# Neural-network predictions for known or invented materials

ML-DFT-r2SCAN run on orthorhombic Li₂PbGeSe₄(230) surface in Pmn2₁, from the bulk band edges finished: ionization potential = 5.7 eV
ML-r2SCAN+rVV10 run on orthorhombic silicon diarsenide (SiAs₂) in Pnma, (001)-oriented surface, from the bulk band edges finished: ionization potential = 5.2 eV
ML-DFT-r2SCAN run on monoclinic K₂TiBr₄F₂(001) surface in C2/m, from the bulk band edges finished: ionization potential = 6.7 eV
ML-DFT-r2SCAN run on cubic Rb₂LiCo(CN)₆(110) surface in Fm3̄m, from the bulk band edges finished: ionization potential = 8.1 eV
ML-DFT-r2SCAN run on cubic strontium monoxide (SrO) in Fm3̄m, (100)-oriented surface, from the bulk band edges finished: ionization potential = 4.0 eV
ML-DFT-r2SCAN run on Ba5In3HfNb3O18 in C2/m, (110) surface, from the bulk band edges finished: ionization potential = 4.3 eV
ML-DFT-HSE06 run on triclinic C₉H₁₀NO₉Sm(001) surface in P1̄, from the bulk band edges (remark: 4f levels left out) finished: ionization potential = 7.2 eV
ML-DFT-HSE06 run on triclinic Li₂Ca₆Mg₂Al₃P₉(101) surface in P1̄, from the bulk band edges finished: ionization potential = 4.1 eV
ML-DFT-HSE06 run on monoclinic Pb₂NbO₂(SO₃)₂Cl(001) surface in P2₁, from the bulk band edges finished: ionization potential = 8.0 eV
ML-DFT-HSE06 run on trigonal BaMg₂F₆(101̄0) surface in P3̄1m, from the bulk band edges finished: ionization potential = 9.8 eV
ML-DFT-r2SCAN run on monoclinic platinum(IV) selenide (PtSe₂) in C2/c, (023)-oriented surface, from the bulk band edges finished: ionization potential = 5.5 eV
ML-DFT-HSE06 run on monoclinic DySb₃S₆(100) surface in P2₁/m, from the bulk band edges (remark: 4f levels left out) finished: ionization potential = 5.3 eV